ML-r2SCAN meta-GGA gives amorphous Si51Ta42Mg7 oxide (remark: a learned potential made the glass) an estimated band gap including tail states of 3.85 eV.

ML-r2SCAN+rVV10 gives Li3NbTe4 (P-43m) a mean κ_lat at 300 K with no phonon–isotope scattering (r2SCAN phonon BTE) of 1.12 W m-1 K-1.

ML-HSE06 hybrid DFT predicts that K3Tm11Te18 (C2/m) (remark: 4f levels left out) has an estimated energy gap of 1.41 eV.

ML-r2SCAN meta-GGA predicts that a neutral Al vacancy in Y4Mn2AlCo8Ag (Fmm2) (Al-rich) has an E_f of 2.64 eV.

ML-HSE06 hybrid DFT gives HgIn2Te4 (P-42m) an optical permittivity ε_opt of 9.1.

ML-r2SCAN meta-GGA gives CuAg2Zn3 (I-42m) a plasma frequency ω_p of 8.14 eV.

ML-r2SCAN meta-GGA predicts that a TiGe2 contact to CdSe(10-10) has an interface energy of 0.62 J/m2.

ML-r2SCAN meta-GGA gives YLaNi2Sb2 (C2/c) an estimated energy gap of 0.06 eV.

ML-r2SCAN+U predicts that Sr2AlScSe5 (Ima2) (remark: without LO-TO splitting) has a highest optical phonon frequency at Γ of 432 1/cm.

ML-r2SCAN+rVV10 gives Im-3m Na(110) on P63mc InN(0001)A (remark: this method failed a lab check) an ideal work of separation of 1.49 J/m2.

ML-r2SCAN meta-GGA predicts that melt-quenched amorphous 67.8SiO2-14.9P2O5-17.2BaO (mol%) (remark: a learned potential made the glass) has a zero-frequency dielectric constant of 5.60.

an ML model of the study of adsorption in HSE06 (starting from r2SCAN's structures) gives AlP(110) surface (F-43m) an adsorption energy E_ads of S at the HSE06 level of -0.07 eV.